According to ML-r2SCAN, P₂Ni₃Si (P6₃/mmc) has a free-carrier plasma frequency of 5.13 eV.

At the ML-r2SCAN level, Fe₄Pt (I4/mmm) shows a free-carrier plasma frequency of 6.18 eV.

At the ML-r2SCAN level, CoRh₅Pt₆ (Immm) shows a free-carrier plasma frequency of 5.03 eV.

According to ML-r2SCAN, Tb₈Sc₄Se₉S₃ (C2/m) has a free-carrier plasma frequency of 3.74 eV.

According to ML-r²SCAN+rVV10, LiY₆InN₂ (I4mm) has a free-carrier plasma frequency of 1.70 eV.

At the ML-r2SCAN level, Pd₆Te (R-3m) shows a free-carrier plasma frequency of 4.23 eV.

At the ML-r2SCAN level, La₃MnSi₅ (P-62c) shows a free-carrier plasma frequency of 1.99 eV.

According to ML-r2SCAN, Y3Ir2Cu (R3m) has a free-carrier plasma frequency of 3.54 eV.

At the ML-r2SCAN level, Sc₇Co₇Ir₃Ru₁₂ (P2₁) shows a free-carrier plasma frequency of 2.19 eV.

At the ML-r2SCAN level, PdPtNi2 (R3m) shows a free-carrier plasma frequency of 6.43 eV.

At the ML-r2SCAN level, Y₆Pd₂Si (P-62m) shows a free-carrier plasma frequency of 2.04 eV.

At the ML-r2SCAN level, Ba₂Au₇Ga₁₂ (P-3) shows a free-carrier plasma frequency of 4.17 eV.

According to ML-r2SCAN, RhCaAl (P6₃mc) has a free-carrier plasma frequency of 4.67 eV.

According to ML-r2SCAN, SrMg9Zn2 (I41/amd) has a free-carrier plasma frequency of 3.37 eV.

At the ML-r2SCAN level, Mn₄Fe₄BC₇ (Amm2) shows a free-carrier plasma frequency of 2.20 eV.

According to ML-r2SCAN, Ni2Pt3Au2 (I4/mmm) has a free-carrier plasma frequency of 5.78 eV.

According to ML-r2SCAN, Ta₄Cu₂₈Bi₇BP₂₂ (P6₃/mmc) has a free-carrier plasma frequency of 2.15 eV.

At the ML-r2SCAN level, BaCa₄Zn₈Pt (P1) shows a free-carrier plasma frequency of 3.02 eV.

According to ML-r2SCAN, Ca₃Nb₄MoO₁₃ (I4/mmm) has a free-carrier plasma frequency of 2.66 eV.

According to ML-r2SCAN, Pd₂PtPGa (C2/m) has a free-carrier plasma frequency of 4.25 eV.

According to ML-r²SCAN+U, Sr₅LaNi₄O₁₃ (Pm) has a free-carrier plasma frequency of 1.69 eV.

At the ML-r2SCAN level, ZrZnPt₄Rh₇ (P-1) shows a free-carrier plasma frequency of 3.31 eV.

According to ML-r2SCAN, Pt₂GeSi (P2/m) has a free-carrier plasma frequency of 5.45 eV.

At the ML-r2SCAN level, Ca2MgIn2 (P4/mbm) shows a free-carrier plasma frequency of 4.29 eV.